Surrogate-model predictions

When an orthorhombic Ag3Sn (001)/zircon-type ZrSiO4 (110) junction is calculated with surrogate r²SCAN+rVV10 (remark: this method failed a lab check: work of separation), the work of separation is 0.5 J/m².

When Fm-3m Ag(110) on Fd-3m CoCr2O4(111) is calculated with surrogate r²SCAN+rVV10 (remark: this method failed a lab check: work of separation), the work of separation is 1.3 J/m².

We ran surrogate r²SCAN+rVV10 on an orthorhombic Ni3B (010)/tetragonal ZrH2 (101) junction and found that its work of separation is 3.5 J/m².

We ran surrogate r²SCAN+rVV10 on a trigonal TiTe2 (0001)/marcasite-type OsSb2 (010) junction (remark: this method failed a lab check: work of separation) and found that its work of separation is 0.4 J/m².

We ran surrogate r²SCAN+rVV10 on a cubic CoSi (110)/orthorhombic GeS (100) junction (remark: this method failed a lab check: work of separation) and found that its work of separation is 0.9 J/m².

When a rhombohedral Zr3O (11-23)/cubic LiZn (100) junction is calculated with surrogate r²SCAN+rVV10, the work of separation is 2.4 J/m².

When a hexagonal Be (0001)/rhombohedral B6As (10-11) junction is calculated with surrogate r²SCAN+rVV10 (remark: this method failed a lab check: work of separation), the work of separation is 2.1 J/m².

When a Cu3Au-type HfIr3 (100)/tetragonal ZnSnP2 (110) junction is calculated with surrogate r²SCAN+rVV10 (remark: this method failed a lab check: work of separation), the work of separation is 3.8 J/m².

We ran surrogate r²SCAN+rVV10 on a cubic Laves phase ZrW2 (111)/cubic KMgF3 (100) junction (remark: this method failed a lab check: work of separation) and found that its work of separation is 1 J/m².

When a tetragonal Y2Ge2O7 (001)/tetragonal CaO2 (001) junction is calculated with surrogate r²SCAN+rVV10, the work of separation is 1 J/m².

We ran surrogate r²SCAN+rVV10 on a half-Heusler NbFeSb (110)/half-Heusler ZrCoBi (100) junction and found that its work of separation is 2.4 J/m².

We ran surrogate r²SCAN+rVV10 on a rhombohedral SrCN2 (01-12)/cubic ZnSe (110) junction and found that its work of separation is 0.9 J/m².

We ran surrogate r²SCAN+rVV10 on an orthorhombic perovskite SrRuO3 (100)/orthorhombic LaRh (010) junction and found that its work of separation is 2.9 J/m².

When a cubic LaNi2 (110)/face-centered cubic Rh (111) junction is calculated with surrogate r²SCAN+rVV10, the work of separation is 4 J/m².

We ran surrogate r²SCAN+rVV10 on P63/mmc Nd(0001) on I41md TaAs(101) and found that its work of separation is 3.2 J/m².

When a tetragonal SrGa4 (101)/inverse perovskite Ti3InN (100) junction is calculated with surrogate r²SCAN+rVV10, the work of separation is 2.4 J/m².

We ran surrogate r²SCAN+rVV10 on a hexagonal WB2 (0001)/rhombohedral NaYS2 (0001) junction (remark: this method failed a lab check: work of separation) and found that its work of separation is 0.5 J/m².

We ran surrogate r²SCAN+rVV10 on an orthorhombic Pd3Te2 (010)/orthorhombic LaInO3 (100) junction (remark: this method failed a lab check: work of separation) and found that its work of separation is 1 J/m².

We ran surrogate r²SCAN+rVV10 on a tetragonal Nb3B2 (100)/rhombohedral KPrO2 (0001) junction (remark: this method failed a lab check: work of separation) and found that its work of separation is 0.5 J/m².

We ran surrogate r²SCAN+rVV10 on a cubic ScAl3 (111)/cubic PbF2 (110) junction (remark: this method failed a lab check: work of separation) and found that its work of separation is 0.7 J/m².

We ran surrogate r²SCAN+rVV10 on P63/mmc Ru(0001) on Fm-3m CdO(100) (remark: this method failed a lab check: work of separation) and found that its work of separation is 1.9 J/m².

We ran surrogate r²SCAN+rVV10 on a H-phase Ti2AlN (0001)/tetragonal CuAu (001) junction and found that its work of separation is 4.4 J/m².

We ran surrogate r²SCAN+rVV10 on a hexagonal YCu5 (0001)/tetragonal VNi3 (112) junction and found that its work of separation is 4.2 J/m².

We ran surrogate r²SCAN+rVV10 on a tetragonal SnF4 (001)/orthorhombic PdS2 (001) junction and found that its work of separation is 0.3 J/m².

When P4/mmm MnGa(001) on P3121 IrGe4(10-11) is calculated with surrogate r²SCAN+rVV10, the work of separation is 2.9 J/m².

When an orthorhombic Ag2BaSnSe4 (001)/monoclinic LuNbO4 (010) junction is calculated with surrogate r²SCAN+rVV10, the work of separation is 0.4 J/m².

We ran surrogate r²SCAN+rVV10 on a bct In (101)/monoclinic MgV2O6 (001) junction (remark: this method failed a lab check: work of separation) and found that its work of separation is 0.4 J/m².

We ran surrogate r²SCAN+rVV10 on a tetragonal Nb5Se4 (110)/trigonal Mg3Sb2 (10-11) junction (remark: this method failed a lab check: work of separation) and found that its work of separation is 0.6 J/m².

When TiB (210) with a Pt (111) overlayer is calculated with surrogate r²SCAN+rVV10 (remark: this method has passed no lab check, and failed one on pairs that react), the work of separation is 5.4 J/m².

We ran surrogate r²SCAN+rVV10 on a L12 Ni3Si (110)/A15 W (100) junction and found that its work of separation is 5.7 J/m².

When an orthorhombic Sr3Sn2O7 (100)/cubic PbTiO3 (110) junction is calculated with surrogate r²SCAN+rVV10, the work of separation is 0.9 J/m².

When a hexagonal Hf5Ge3 (0001)/body-centered cubic Nb (100) junction is calculated with surrogate r²SCAN+rVV10, the work of separation is 3.8 J/m².